Machine-learning estimates, not calculations

Compound & Method & Remark & Work of separation [J/m²] \\
\hline
Si-terminated W$_{5}$Si$_{3}$(110) (W5Si3 type)/Ce(001) interface & ML-r2SCAN+rVV10 & this method has passed no lab check, and failed one on pairs that react & 2.92 \\
Fm$\bar{3}$m TiC(100)/Pnnm In$_{4}$Te$_{3}$(010) interface & ML-r2SCAN+rVV10 & this method failed a lab check: work of separation & 0.5 \\
Pm$\bar{3}$m BaSnO$_{3}$(110)/Pna2$_{1}$ BiInO$_{3}$(100) interface & ML-r2SCAN+rVV10 & - & 2.63 \\
Fm$\bar{3}$m ThN(100)/P6$_{3}$/mmc C(0001) interface & ML-r2SCAN+rVV10 & - & 1.25 \\
P2$_{1}$ HfZrO$_{4}$(001) [ferroelectric hafnia (100)]/P4$_{2}$/mmc PtS(101) interface & ML-r2SCAN+rVV10 & - & 0.89 \\
BaO-terminated BaSnO$_{3}$(001) (cubic perovskite type)/Rh(001) interface & ML-r2SCAN+rVV10 & this method failed a lab check: a work of adhesion's change between two substrates & 1.05 \\
P4$_{2}$/nmc ZrO$_{2}$(100)/Fm$\bar{3}$m SrTe(100) interface & ML-r2SCAN+rVV10 & - & 0.55 \\
P63/mmc Nb2AlC(0001) on F-43m AgI(110) & ML-r2SCAN+rVV10 & this method failed a lab check: work of separation & 1.86 \\
BeO(10$\bar{1}$0) (wurtzite type)/K(110) interface & ML-r2SCAN+rVV10 & this method failed a lab check: a work of adhesion's change between two substrates & 0.41 \\
Pm$\bar{3}$n Nb$_{3}$Te(111)/R$\bar{3}$m UO$_{2}$F$_{2}$(0001) interface & ML-r2SCAN+rVV10 & this method failed a lab check: work of separation & 1.99 \\
F$\bar{4}$3m TiCoSb(110)/I4/mmm SnF$_{4}$(001) interface & ML-r2SCAN+rVV10 & - & 1.33 \\
Fm$\bar{3}$m TiC(100)/Fm$\bar{3}$m LuS(100) interface & ML-r2SCAN+rVV10 & - & 1.63 \\
Fm$\bar{3}$m LaBi(100)/P2$_{1}$/m Ta$_{2}$Se$_{3}$(10$\bar{1}$) interface & ML-r2SCAN+rVV10 & - & 0.63 \\
R-3m Sb2Te2Se(0001) on R-3m Sb2Te3(0001) & ML-r2SCAN+rVV10 & - & 0.33 \\
Pm-3m TbHg(100) on Fm-3m Co(111) & ML-r2SCAN+rVV10 & - & 3.48 \\
P4$_{2}$/mnm MoO$_{2}$(001)/Pm$\bar{3}$m TbHg(100) interface & ML-r2SCAN+rVV10 & - & 3.76 \\
Im-3m W(110) on P4/mbm Nb3B2(110) & ML-r2SCAN+rVV10 & - & 7.04 \\
P63/mmc Tm(0001) on Pnma Nb2C(100) & ML-r2SCAN+rVV10 & - & 3.52 \\
I4/m Nb4N5(001) on I-4 BAsO4(100) & ML-r2SCAN+rVV10 & this method failed a lab check: work of separation & 1.09 \\
Fm$\bar{3}$m Au(110)/Pnma Co$_{2}$Si(101) interface & ML-r2SCAN+rVV10 & - & 3.06 \\
Pnnm Pd$_{2}$B(010)/P6$_{3}$/m Si$_{3}$N$_{4}$(10$\bar{1}$0) interface & ML-r2SCAN+rVV10 & this method failed a lab check: work of separation & 2.08 \\
P63/mcm Y5Ge3(0001) on Im-3m Nb(111) & ML-r2SCAN+rVV10 & - & 3.48 \\
I$\bar{4}$ ZnIn$_{2}$Se$_{4}$(001)/Pa$\bar{3}$ RuS$_{2}$(100) interface & ML-r2SCAN+rVV10 & - & 1.17 \\
P$\bar{3}$m1 Ti$_{2}$O(10$\bar{1}$0)/Fm$\bar{3}$m HfC(100) interface & ML-r2SCAN+rVV10 & - & 3.35 \\